Values estimated by a neural network (not first-principles results):

With ML-DFT (r2SCAN), we obtain for La2Cr2B2N (space group C2/m) a total magnetic moment per atom of 0.00 μB per atom.